| Compound | Space group | Case | Functional | Result |
|---|---|---|---|---|
| C10H4P2Se2 | P-1, no. 2 | - | ML-r2SCAN+rVV10 | mean sound velocity vm 1.9 km s⁻¹ |
| Ca3Ta3WN8 | R-3m, no. 166 | - | ML-r²SCAN | total DOS at the Fermi energy 0.27 per eV per atom |
| BaMg3Zr4O12 | Pm | at 300 K | ML-r²SCAN | median τph (heat carriers) 6 ps |
| Sc4Pt2IrCu(0001) surface | R-3m, no. 166 | - | ML-r²SCAN | directionally averaged tensile surface stress 2.0 N/m |